Machine-learning estimates, not calculations

| Formula | Space group | Case | Theory | Remark | Result |
|---|---|---|---|---|---|
| monoclinic HfO$_{2}$ | - | arsenic at the hafnium position paired with strontium at the hafnium position | estimated HSE06 | shallow levels aren't counted | (5-/3-) level relative to the valence band maximum 5.3 eV |
| AlN | - | boron at the aluminum position paired with carbon at the aluminum position | ML-estimated HSE06 | - | binding energy of the complex ((B$_\text{Al}$–C$_\text{Al}$)$^{0}$ from B$_\text{Al}^{0}$ + C$_\text{Al}^{0}$, isolated defects minus complex) 0.78 eV |
| cubic BAs | F-43m | La on B's site next to interstitial Co | estimated HSE06 | - | binding energy of the complex ((La$_\text{B}$–Co$_\text{i}$)$^{0}$ from La$_\text{B}^{0}$ + Co$_\text{i}^{0}$, isolated defects minus complex) 0.24 eV |
| Si | - | diffusion of the As$_\text{Si}$-V$_\text{Si}$ complex, 1+ charge state | ML-estimated r2SCAN | - | migration barrier 1.14 eV |